Surrogate-model predictions

The complex formed by Y on the Ti site and S on the O site in anatase titanium dioxide was studied in ML-HSE06 (remark: shallow levels aren't counted), where its transition level above valence band (+7/+5) equals 1.29 eV. The complex formed by a K interstitial defect and N on the O site in theta-alumina was studied in ML-estimated HSE06, where its binding energy (positive if they attract) (N_O(0) + K_i(+1) → N_O–K_i(+1)) equals 0.08 eV. Within ML-HSE06, Ba on Ga's site next to F on O's site in InGaZnO4 in P2/m (an ordered alloy) (remark: shallow levels aren't counted) is found to have a transition level above valence band (+2/+1) of 0.43 eV. Within estimated HSE06, the complex formed by an O self-interstitial and Ga on the La site in A-lanthanum oxide (remark: shallow levels aren't counted) is found to have a transition level below conduction band (+2/0) of 4.35 eV. As on N's site next to Ti on Si's site in beta-Si3N4 in P63/m was studied in ML-predicted HSE06, where its binding energy (positive if they attract) (between neutral defects) equals 0.28 eV. Within ML-predicted HSE06, the complex formed by an Al-site vacancy and Mo on the Al site in wurtzite aluminum nitride in P6_3mc is found to have a binding energy (positive if they attract) (between neutral defects) of 3.89 eV. Within ML-HSE06, the complex formed by Y on the Sn site and B on the Sn site in tetragonal tin monoxide is found to have a binding energy (positive if they attract) (B_Sn(+1) + Y_Sn(+1) → B_Sn–Y_Sn(+2)) of 0.18 eV. Within ML-predicted HSE06, N_i migration in α-quartz germanium dioxide in P3_121 (3- charge state) is found to have a migration barrier of 1.56 eV.